- interface between Zr₀.₆Y₀.₄O₁.₃ and 4H-SiC: ML-r2SCAN with hybrid band edges (remark: a learned potential made the glass; this method failed a lab check) conduction band offset (Zr₀.₆Y₀.₄O₁.₃ relative to 4H-SiC) 0.05 eV
- Zn₅O₂(PO₄)₂ (P1̄, no. 2): ML-DFT-r2SCAN low-frequency dielectric constant 10.3
- MgIrRhSr (P3m1, no. 156): ML-DFT-r2SCAN Drude plasma frequency 3.76 eV
- P-31m SrSb2O6(10-12) on Fdd2 PtF4(010): ML-r2SCAN+rVV10 (remark: this method failed a lab check) work of separation (WoS) 0.99 J m-2
- Sr₂P₂O₇ (P2₁/c, no. 14): ML-DFT-r2SCAN electronic contribution to the dielectric constant 2.61
- NaK(NO₃)₂ (C2/c, no. 15): ML-DFT-HSE06 predicted bandgap 5.27 eV
- CsRb₅Pu₂Sn₂Se₉ (Imma, no. 74): ML-r2SCAN+rVV10 hole effective mass 1.86 m0
- Zn3(SbO4)2 (P21/c), (210) surface: an ML model of the study of adsorption in HSE06+D4 (starting from r2SCAN's structures) energy of adsorption of OH from the D4-corrected HSE06 hybrid functional 1.48 eV
- Ti₃PSe₃ (I4₁32, no. 214): ML-r2SCAN+rVV10 shear modulus G 59 GPa
- MgBeSe2 (I-42d), interstitial Se: ML-r2SCAN with HSE06 band edges (remark: further charges may be stable) (+/0) donor level above the valence band 0.60 eV
- non-crystalline cobalt-iron-boron (74 at.% Co, 17 at.% Fe and 9 at.% B): ML-DFT-r2SCAN (remark: a learned potential made the glass; the modulus is about 15% above a fully relaxed glass's) elastic modulus 159 GPa
- Cd₀.₇₅Mg₀.₂₅S₀.₅Se₀.₅/InₓGa₁₋ₓP (x = 0.875) heterojunction on GaAs₀.₅P₀.₅(001): ML-HSE06 with spin–orbit coupling (remark: this method failed a lab check) ΔEv (Cd₀.₇₅Mg₀.₂₅S₀.₅Se₀.₅ relative to In₀.₈₇₅Ga₀.₁₂₅P) -0.79 eV
- SnPSe(101) surface (Pnna, no. 52): ML-r2SCAN+rVV10 ionisation energy 5.53 eV
- Hf₂₅.₈Lu₆.₆Al₂.₄O₆₅.₂ glass: ML-r2SCAN+rVV10 (remark: a learned potential made the glass) material density 9.12 g cm⁻³
- LaSeCl(110) surface (F4̄3m, no. 216): ML-r2SCAN+rVV10 ionisation energy 5.58 eV
- tetragonal BaMoO₄(112)/cubic Si(100) interface, fit 2: ML-r2SCAN+rVV10 (remark: this method failed a lab check) work of separation (WoS) 1.07 J m-2
- fcc Pd(111) on an orthorhombic SnS(100) substrate: ML-r2SCAN+rVV10 with HSE06 band edges (remark: this method failed a lab check) n-type Schottky barrier 0.51 eV
- Ru(0001)–fluorite-structured CoSi₂(111) interface: ML-r2SCAN+rVV10 (remark: this method failed a lab check) interfacial cleavage energy 4.46 J m-2
- Sc₆IrIn₅ (Cmmm, no. 65): ML-DFT-r2SCAN shear modulus G 35.8 GPa
- Ti₆S₂C (P6̄2m, no. 189): ML-DFT-r2SCAN predicted bandgap 0.00 eV
- C₈H₉ClN₄O (P1̄, no. 2): ML-DFT-HSE06 predicted bandgap 3.95 eV
- SbB₄O₈ (C2/c, no. 15), at T = 300 K: ML-r2SCAN+U phonon thermal conductivity of the isotopically pure crystal 7.9 W/(m·K)
- InAlN₂ (Pmc2₁, no. 26), substitutional Si on the Al site (Si_Al): an ML model of the study of a defect (r2SCAN, against HSE06's band edges) (remark: further charges may be stable) E_form (mid-gap Fermi level, growth conditions favoring the defect) -0.69 eV
- Ba₂BiV₃O₁₁ (P2₁/c, no. 14): ML-DFT-r2SCAN hole effective mass 8.6 m0